Estimated by a model fitted to DFT

| compound | method | remark | work of separation W_sep [J m-2] |
|---|---|---|---|
| P63/mmc CrSb(10-10) on Fm-3m LiI(100) | ML-estimated r2SCAN+rVV10 | this method failed a lab check: work of separation | 0.21 |
| layered boron nitride-type BN(0001)–Be(0001) interface | ML-estimated r2SCAN+rVV10 | this method failed its lab check | 0.31 |
| Pm-3m ScPd3(111) on Fm-3m ZrO2(111) | ML-estimated r2SCAN+rVV10 | this method failed a lab check: work of separation | 1.43 |
| hexagonal NbGe2(0001)/tetragonal NbRu(110) stack | ML-estimated r2SCAN+rVV10 | - | 4.26 |
| Fd-3m HfMo2(110) on P-4m2 Ga2AsP(112) [zincblende (110)] | ML-estimated r2SCAN+rVV10 | this method failed a lab check: work of separation | 3.44 |
| tetragonal CuAl2(110)/hexagonal Pm(0001) stack | ML-estimated r2SCAN+rVV10 | - | 2.67 |
| C2/m TaSb2(20-1) on I-4 Ni3P(110) | ML-estimated r2SCAN+rVV10 | - | 1.83 |
| orthorhombic NiB(010)/cubic SnF3(100) stack | ML-estimated r2SCAN+rVV10 | this method failed a lab check: work of separation | 0.48 |
| tetragonal Pa(110)/tetragonal W5Si3(101) stack | ML-estimated r2SCAN+rVV10 | - | 4.22 |
| P4/mmm TaRu(110) on P63/mmc ScTe(10-10) | ML-estimated r2SCAN+rVV10 | - | 1.66 |
| VB(101)–Sr(111) interface | ML-estimated r2SCAN+rVV10 | this method has passed no lab check, and failed one on pairs that react | 2.13 |
| I41md NbAs(103) on I4mm BaSrTi2O6(100) [perovskite (110)] | ML-estimated r2SCAN+rVV10 | this method failed a lab check: work of separation | 1.01 |
| hexagonal Ti(10-11)/hexagonal MnTe(10-10) stack | ML-estimated r2SCAN+rVV10 | this method failed a lab check: work of separation | 2.26 |
| Pm-3m TmAu(100) on I4/mmm SrGa4(103) | ML-estimated r2SCAN+rVV10 | - | 2.19 |
| trigonal Ti3O(0001)/orthorhombic Bi2TeO6(110) stack | ML-estimated r2SCAN+rVV10 | this method failed a lab check: work of separation | 7.31 |
| tetragonal WSi2(110)/hexagonal Ti2AlC(0001) stack | ML-estimated r2SCAN+rVV10 | - | 4.93 |
| tetragonal NbAs(001)/cubic MgTe2(100) stack | ML-estimated r2SCAN+rVV10 | this method failed a lab check: work of separation | 1.98 |
| orthorhombic PdGe(011)/cubic Fe(110) stack | ML-estimated r2SCAN+rVV10 | - | 2.89 |
| cubic Sc3InN(110)/orthorhombic MoGe2(001) stack | ML-estimated r2SCAN+rVV10 | - | 2.99 |
| Fddd TiSi2(010) on Cmcm Sr3Sn2O7(100) | ML-estimated r2SCAN+rVV10 | this method failed a lab check: work of separation | 1.41 |
| orthorhombic Pt2Ge3(201)/tetragonal FeF2(110) stack | ML-estimated r2SCAN+rVV10 | this method failed a lab check: work of separation | 0.97 |
| cubic NaF(100)/orthorhombic AlInN2(010) [wurtzite (10-10)] stack | ML-estimated r2SCAN+rVV10 | - | 0.6 |
| cubic Fe(110)/tetragonal CuGaS2(101) stack | ML-estimated r2SCAN+rVV10 | this method failed a lab check: work of separation | 2.09 |
| rhombohedral La2GeI2(0001)/cubic SrTiO3(100) stack | ML-estimated r2SCAN+rVV10 | - | 0.36 |